# Predictions of a model fitted to DFT for real and hypothetical materials (not calculations)

Formula  Method  Remark  Result
film of SrTiO₃(110) on NaBr(100)  ML-r2SCAN+rVV10 with HSE06 band edges  -  valence band offset (SrTiO₃ relative to NaBr) 0.0 eV
F-43m ZnTe(110) on R-3m Ca2PI(10-14)  ML-r2SCAN+rVV10 with HSE06 band edges  -  valence band offset (ZnTe relative to Ca₂PI) 0.2 eV
film of Li₂S(111) on KLaO₂(0001)  ML-r2SCAN+rVV10 with HSE06 band edges  -  valence band offset (Li₂S relative to KLaO₂) -1.4 eV
film of LiCl(100) on MnSe(100)  ML-r2SCAN+rVV10 with HSE06 band edges  -  valence band offset (LiCl relative to MnSe) -3.8 eV
film of CaSO₄(100) on FeBO₃(0001)  ML-r2SCAN+rVV10 with HSE06 band edges  -  valence band offset (CaSO₄ relative to FeBO₃) 0.0 eV
film of c-BN(110) on La₃TaO₇(110)  ML-r2SCAN+rVV10 with HSE06 band edges  -  valence band offset (BN relative to La₃TaO₇) -0.4 eV
film of KI(100) on cubic CdSe(110), fit 2  ML-r2SCAN+rVV10 with HSE06 band edges  -  valence band offset (KI relative to CdSe) -0.8 eV
film of TlInSe₂(211) on tetragonal HfO₂(001)  ML-r2SCAN+rVV10 with HSE06 band edges  -  valence band offset (TlInSe₂ relative to HfO₂) 3.5 eV
film of Cu₂MgSiS₄(110) on cubic CdS(110), fit 2  ML-r2SCAN+rVV10 with HSE06 band edges  -  valence band offset (Cu₂MgSiS₄ relative to CdS) 0.9 eV
film of Mg₂Si(111) on AlGa₃N₄(010) [wurtzite (11-20)]  ML-r2SCAN+rVV10 with HSE06 band edges  -  valence band offset (Mg₂Si relative to AlGa₃N₄) 2.1 eV
film of monoclinic BiVO₄(010) on Zr₃GeO₈(001)  ML-r2SCAN+rVV10 with HSE06 band edges  -  valence band offset (BiVO₄ relative to Zr₃GeO₈) 0.9 eV
film of cubic ZnS(100) on NaNO₃(101̄4)  ML-r2SCAN+rVV10 with HSE06 band edges  -  valence band offset (ZnS relative to NaNO₃) 2.7 eV
P-421m BaSe3(001) on R-3m Ba3V2O8(0001)  ML-r2SCAN+rVV10 with HSE06 band edges  -  valence band offset (BaSe₃ relative to Ba₃V₂O₈) -0.5 eV
P-31m PbSb2O6(10-12) on P-1 HfZrO4(001) [baddeleyite (001)]  ML-r2SCAN+rVV10 with HSE06 band edges  -  valence band offset (PbSb₂O₆ relative to HfZrO₄) 0.6 eV
film of AlN(101̄0) on Al₄C₃(0001), fit 2  ML-r2SCAN+rVV10 with HSE06 band edges  -  valence band offset (AlN relative to Al₄C₃) -1.6 eV
film of K₂SnCl₆(110) on ScAuSn(100)  ML-r2SCAN+rVV10 with HSE06 band edges  -  valence band offset (K₂SnCl₆ relative to ScAuSn) -3.8 eV
film of Cs₂SnCl₆(111) on MgBr₂(0001)  ML-r2SCAN+rVV10 with HSE06 band edges  -  valence band offset (Cs₂SnCl₆ relative to MgBr₂) 0.1 eV
film of SrY₂O₄(100) on hexagonal GaN(101̄0)  ML-r2SCAN+rVV10 with HSE06 band edges  -  valence band offset (SrY₂O₄ relative to GaN) -0.6 eV
film of CuGaTe₂(110) on RbHoS₂(0001)  ML-r2SCAN+rVV10 with HSE06 band edges  4f levels left out  valence band offset (CuGaTe₂ relative to RbHoS₂) -0.6 eV
film of Ca₂Si(100) on Ag₃PS₄(100)  ML-r2SCAN+rVV10 with HSE06 band edges  -  valence band offset (Ca₂Si relative to Ag₃PS₄) 1.5 eV
P-43m Cu3NbSe4(100) on P2/c ScNbO4(010)  ML-r2SCAN+rVV10 with HSE06 band edges  -  valence band offset (Cu₃NbSe₄ relative to ScNbO₄) 2.6 eV
P63mc GaN(10-10) on Amm2 BaTiO3(100)  ML-r2SCAN+rVV10 with HSE06 band edges  -  valence band offset (GaN relative to BaTiO₃) 1.4 eV
film of Ga₂AsP(100) [zincblende (110)] on SrMg₂As₂(0001), fit 2  ML-r2SCAN+rVV10 with HSE06 band edges  -  valence band offset (Ga₂AsP relative to SrMg₂As₂) 0.2 eV
film of MgGeP₂(110) on CdAs₂(100)  ML-r2SCAN+rVV10 with HSE06 band edges  -  valence band offset (MgGeP₂ relative to CdAs₂) -0.4 eV